These calculated values have been blurred a little, so none is exact.

Q: What is the approximate HSE06 E_bind (Fermi level at the host's own trapped hole's level, positive = bound) for the beryllium-beryllium pair (Be_Ga–Be_Ga) in monoclinic gallium sesquioxide (remark: the host may rearrange around Be_Ga–Be_Ga(+2))? A: about 0.79 eV.
For a system consisting of migration of the indium interstitial in ordered ferroelectric hafnium zirconate (q = +3) (remark: r2SCAN's barrier changed by +0.40 eV from the smaller supercell to the larger, so it may not be converged in the cell's size), the approximate r²SCAN upper limit on E_mig for 3D diffusion is about 3.3 eV.
The migration barrier in all three dimensions that approximate HSE06 assigns to migration of the sulfur interstitial in gallium(III) antimonide (GaSb) (q = 0) (remark: The final single points moved r2SCAN's barrier by -0.23 eV, so it depends on the k-points, or on which electronic state a run finds) is 0.6 eV.
Method: approximate r2SCAN+rVV10 with HSE06 band edges; property: valence-band offset (KSmS2 minus MgBr2); structure: P-3m1 MgBr2 (0001) with a R-3m KSmS2 (0001) overlayer (remark: 4f levels left out); value: about 5.12 eV.
The approximate HSE06 result for the band line-up shift (GaP minus Si) of O_i at the GaP/Si(001) heterointerface (sheet concentration of 1.69×10¹⁴ atoms/cm²) is 0.1 eV.
For a system consisting of P3121 AlPO4(0001) on P-3m1 SnS2(0001), the approximate r2SCAN+rVV10 ideal work of separation (W_sep) is 0.9 J/m^2.
With exchange and correlation described by approximate r²SCAN, the segregation energy from bulk Si for the Si0.5Ge0.5/Si(001) heterostructure with an interfacial Ge or Si atom replaced by P (sheet concentration of 0.84×10¹⁴ atoms/cm²) (remark: the alloy is an ordered stand-in) is 0.00 eV.
Going by approximate dielectric-dependent hybrid + spin-orbit coupling, the conduction-band offset (KTaO3 minus Sr0.5Ca0.5Zr0.5Ti0.5O3) for the junction between Sr0.5Ca0.5Zr0.5Ti0.5O3 and KTaO3, pseudomorphic on KTaO3(001) (remark: this method failed a lab check: barrier for electrons) should be -0.75 eV.
Q: What is the approximate HSE06 E_m along [0 0 1] for migration of the gold interstitial in rutile tin(IV) oxide (q = +1)? A: about 0.19 eV.
